* (110)-oriented Gd2HfS5 surface (No. 62), from the bulk band edges: ML-hybrid DFT (HSE06) valence band maximum below the vacuum level 6.0 eV
* Ca2GeO4 (No. 139), oxygen vacancy hopping, ion charge: -2, path: the easiest: ML-r2SCAN on a learned potential's paths migration energy 0.5 eV